ML-HSE06 predicts that Si31.5Y6.4O41N21.1 glass (remark: a learned potential made the glass) has a predicted gap with tail states of 4.56 eV.
ML-r2SCAN+U predicts that Sc and F on each other's sites in Sc2FO5 in P1 (charge: 0) has an energy to exchange two nearby atoms of 4.62 eV.
ML-PBEsol gives Na12Lu2Hf7Ti7O44 in C2 a predicted band gap of 2.45 eV.
ML-r2SCAN+U gives V2Cu2Si2BiO10 in R-3 a predicted band gap of 0.25 eV.
ML-HSE06 gives Sr3Ho4ZrO11 in R3 (remark: 4f levels left out) a predicted band gap of 5.63 eV.
ML-r2SCAN gives CdSiNO5 in P-1 an electronic permittivity by r2SCAN of 3.05.
ML-r2SCAN predicts that CoV2F9 in P-3m1 (remark: without LO-TO splitting) has a top optical phonon of 663 cm⁻¹.
ML-HSE06 gives a (010)-oriented LaV3O9 surface in P2_1/m (from the bulk band edges) an ionization potential of 8.70 eV.
ML-r2SCAN+rVV10 predicts that Ir(111) on VC(001) (rock salt structure) (remark: this method failed a lab check) has a work of separation of 3.33 J/m².
ML-r2SCAN predicts that RaSrMgWO6 in F-43m (temperature: 300) has a mean lattice thermal conductivity with one isotope of each element at 300 K by the Boltzmann equation in r2SCAN of 2.83 W/(m K).
ML-r2SCAN+rVV10 gives the Pt(100)/1L PbI2 junction a unrelaxed work of separation of 1.54 J/m².
ML-r2SCAN predicts that Sr2Sc2Co3B12Ru3 in P4mm has a plasma frequency of 2.44 eV.
ML-RPBE predicts that a (331)-oriented La9Sc7Al14Au6 surface in F-43m has an adsorption energy of H by RPBE of -0.86 eV.
ML-r2SCAN and r2SCAN+rVV10 predicts that TlInSe2 in Fd-3m has a static permittivity of 35.1.
ML-r2SCAN with HSE06's shift gives Ta17.8Zr10.5La2.5O69.2 glass (remark: a learned potential made the glass; this method failed a lab check) a predicted Tauc gap of 4.80 eV.
ML-r2SCAN gives Zr8Sc6Fe3C13 in I4/mmm an energy of formation of -0.69 eV per atom.